Estimates, from a fitted model

For each compound: ML-estimated band gap [eV]; ML-estimated Young modulus [GPa]
SnK4Se4, 2.27 18.8
YbHO, 1.51 110
Sr2Zn3SnAs4, 0.56 81
Li2Ni2Se3O12, 3.92 96
ZnNdK6CsSe6, 2.82 28.3
Co3Te2WS10, 1.12 62
S3C2F2, 3.53 11.4
Sr3Si2P4, 1.68 82
Sr3In2P4 (Pnnm), 1.33 75
V0.8648Al0.0552Sb0.92O4, 2.34 167
KH6ClO7, 7.56 21.2
FeCl2O6, 3.11 32.2
Cd0.95Ni0.05O, 2.43 126
AlTm2Ag3Se6, 1.91 58
Tm3Be2GeSnP7, 0.96 118
Rh2Al2SrO7, 2.10 133